# Predictions of a model fitted to DFT for materials that may not exist

At the ML-r²SCAN level, a neutral La vacancy in La2MnAgSi2O2 in P-3 (La-rich) shows an E_form of 5.71 eV. At the ML-r²SCAN level, a neutral Rh vacancy in La2Rh2Eu in Cmmm (under rhodium-rich conditions) shows an E_form of 1.37 eV.